Output of a DFT surrogate for real and hypothetical materials (not simulated directly).

ML-r2SCAN+rVV10 gives Pb(001) on In2O3(110) (bixbyite structure) (remark: this method failed a lab check) a work of interfacial separation per unit area of 0.94 J/m^2.
ML-r2SCAN+rVV10 gives P-62m CaP(10-10) on P63/mmc MoS2(0001) (remark: this method failed a lab check) an interface separation energy of 0.69 J/m^2.
ML-DFT (r2SCAN) gives cubic iridium aluminum fluoride (IrAlF₆) [Fm3̄m, No. 225] a modulus of rigidity of 55 GPa.
ML-r2SCAN+rVV10 with HSE06 band edges gives the VN(100)/CuAsN₂(101) (I4̄2d) interface (remark: this method failed a lab check) a Schottky barrier to the conduction band of 0.66 eV.
ML-r2SCAN, quasi-harmonic to first order predicts that orthorhombic tungsten boride (WB) [Cmcm, No. 63] has an average linear CTE at 300 K (r2SCAN) of 5.7 ppm/°C.
ML-DFT (r2SCAN) gives monoclinic O6 Pr1 Sb1 Sr2 [P2₁/c, No. 14] (remark: without LO-TO splitting) a highest phonon wavenumber at q = 0 (without LO–TO splitting) of 711 cm^-1.
ML-r2SCANh gives monoclinic barium yttrium molybdenum oxide (BaY₂Mo₄O₁₆) [C2/c, No. 15] a static k value of 12.1.
ML-DFT (r2SCAN) gives ZrSnPdRh [Pmn21] a bulk modulus B_0 of 158 GPa.
ML-DFT (r2SCAN) predicts that Sb and S on each other's sites in Sb2S3 [P21/m] (charge: 0) has a defect formation energy E_form of a closely spaced antisite pair of 1.88 eV.
ML-DFT (r2SCAN) gives orthorhombic Al1 As1 Cd1 S1 [Pbca, No. 61] (remark: without LO-TO splitting) a highest phonon wavenumber at q = 0 (without LO–TO splitting) of 429 cm^-1.
ML-r2SCAN+rVV10 predicts that amorphous zinc zirconium silicon oxide (Zn₀.₈₃Zr₀.₁₁Si₀.₀₆O₁.₁₇) (remark: a learned potential made the glass) has a Young's modulus E of 94 GPa.
ML-r2SCAN+rVV10 predicts that trigonal rubidium sodium rhenium bromide (RbNaReBr₆) [P3̄1c, No. 163] has a predicted energy band gap of 1.94 eV.
ML-DFT (r2SCAN) gives the dilute limit of Sc doping in cubic In [Fm3̄m, No. 225] an enthalpy of solution from the pure element of -0.88 eV.
ML-GW (G0W0@HSE06) gives monoclinic Ag1 As3 Ge1 Si1 [Cm, No. 8] a predicted energy band gap of 0.24 eV.
ML-r2SCANh gives MgCoO3 [R3] a formation energy of -1.80 eV per atom.
ML-DFT (r2SCAN) gives triclinic O5 Sb1 Ta1 [P1̄, No. 2] a m_e* of 0.71 mₑ.
ML-r2SCAN+rVV10 gives the (001) facet of tetragonal intermetallic Bi₂Ag₃ [P4/nmm, No. 129] an electron work function of 4.34 eV.
ML-HSE06 + SOC gives the InGaAs (In fraction 0.5)/MgSe interface, (001) orientation, at the in-plane lattice constant of ZnTe (remark: this method failed a lab check) a valence band step from the second layer to the first layer of 1.79 eV.
ML-hybrid DFT (HSE06) gives a H-site vacancy (V(H)) in rhombohedral Au1 Cr1 H1 Nb1 S2 Se2 [R3m, No. 160] (remark: further charges may be stable) a (0/-1) acceptor level above the valence band of 0.62 eV.
ML-r2SCAN on a learned potential's paths predicts that O vacancy migration in trigonal tin lead oxide (SnPb₇O₁₆) [P3̄m1, No. 164] (path: the easiest) has a migration barrier of 0.91 eV.
an ML model of a dielectric-dependent hybrid + SOC gives the KNbO₃/K₀.₅Ag₀.₅SbO₃ interface, (001) orientation, at the in-plane lattice constant of LSAT (remark: this method failed a lab check) a conduction band step from the first layer to the second layer of -1.27 eV.
ML-r2SCAN+rVV10 gives a Zn(0001)/LaOBr(001) stack (remark: this method failed a lab check) a work of interfacial separation per unit area of 0.28 J/m^2.
ML-DFT (r2SCAN) predicts that amorphous hafnium lanthanum zirconium oxide (La/(Hf+La+Zr) = 0.41, Zr/(Hf+La+Zr) = 0.11) (remark: a learned potential made the glass) has a zero-frequency dielectric constant of 22.3.
ML-DFT (r2SCAN) predicts that tetragonal silver zinc indium selenide (AgZn₂InSe₄) [I4̄2m, No. 121] has an electronic contribution to the dielectric constant from r2SCAN of 7.26.